Machine-learning estimates:

ML-HSE06+SOC run on Cd0.5625Zn0.4375Se/Al0.8125In0.1875As heterojunction (substrate: InP(001)) (remark: this method failed a lab check) finished: conduction band offset ΔE_c (positive if lower in Zn0.4375Cd0.5625Se) = 0.68 eV
ML-r²SCAN+rVV10 run on niobium indium arsenide (NbIn15As16) (space group P4/mmm), (001)-oriented surface finished: surface energy γ = 0.60 J/m²
ML-r²SCAN run on HfMoAg6 (space group Pmm2) finished: Drude plasma frequency = 3.51 eV
ML-r²SCAN+rVV10 run on monolayer InSe on Zr(0001) finished: work of adhesion W_adh for rigid separation = 4.92 J/m²
ML-r²SCAN run on Ca2HfMoO6 (space group P21/c), (11-2) surface finished: surface energy γ = 1.40 J/m²
ML-r²SCAN+rVV10 run on Ga2In2SeTe3(11-1) surface (space group C2) finished: surface energy γ = 0.47 J/m²
ML-r²SCAN with HSE06 band edges run on PrFe3O6 (space group P21/m), Co on Fe's site (remark: further charges may be stable; 4f levels left out) finished: (-/0) CTL above the VBM = 1.94 eV
ML-r²SCAN+U on a learned potential's paths run on GeNiO3 (space group R-3), migration of the O vacancy, ion charge: -2, path: the easiest finished: migration barrier = 1.15 eV